At the ML-r2SCAN level, KAsClF3 (Pbca) shows an estimated energy band gap of 5.28 eV. According to ML-r²SCAN+U, NiZrSnO6 (P312) has an estimated energy band gap of 1.31 eV. At the ML-r2SCAN level, CaAuGa3 (Cmcm) shows an estimated energy band gap of 0.00 eV. According to ML-r2SCAN, Li3VO4 (I-42m) has an estimated energy band gap of 4.48 eV. At the ML-r2SCAN level, Cu3SiPo4Ge2S3 (P4/m) shows an estimated energy band gap of 0.00 eV. At the ML-r2SCAN level, Rb4Ta2Si8O23 (P-1) shows an estimated energy band gap of 5.07 eV. At the ML-r2SCAN level, Sr9Y19Zr2Rh3 (P21/m) shows an estimated energy band gap of 0.00 eV. According to ML-r2SCAN, W3NiRh4 (Cmmm) has an estimated energy band gap of 0.00 eV. According to ML-r2SCAN, BrTeH3 (P-3m1) has an estimated energy band gap of 2.65 eV. At the ML-r2SCAN level, Pt6NiGa (Fmmm) shows an estimated energy band gap of 0.00 eV. According to ML-r2SCAN, NbCoIrZn (I-4m2) has an estimated energy band gap of 0.00 eV. According to ML-r2SCAN, Ti6S2P (P-62m) has an estimated energy band gap of 0.00 eV.